Properties predicted by machine learning for possibly hypothetical materials (not simulated directly).

ML-r2SCAN gives cubic Ba2TiIrO6 (Fm-3m) a log-log slope of magnetic moment versus volume of 0.19.